Properties predicted by machine learning (not simulated directly):

We ran ML-RPBE on the Ga8O7Ni2SiIn14(001) surface (Cm) and found that its E_ads(N) from RPBE is 0.94 eV.